Estimates, from a fitted model

Columns: ML-estimated characteristic Debye temperature [K]; ML-estimated compression modulus [GPa]; ML-estimated atomic volume [Å³]
LaBa3Ru4O12, 391 150 13.33
KV3O8 (potassium trivanadate), 380 53 13.60
BaSrCa2Zn2Sb4, 228 40 30.3
Lu2CoSi8, 453 110 16.27
NaTeO3, 366 65 13.08
HfSiRh, 341 190 15.55
Rb2Fe3Mo2Se6S2, 180 24 24.8
Ba6Sr5Hf2Ir2O19, 353 120 15.59
TmPdO, 286 150 15.00
V2MoO4, 477 170 10.73
CoGa2Se4, 243 44 23.3
CaSnP, 276 47 25.6
V3CrS6, 413 90 16.34
YCu4As0.15Sn0.85, 326 110 15.63
Bi5Pd, 116 48 28.4
GaZrTaTiNb, 263 130 18.23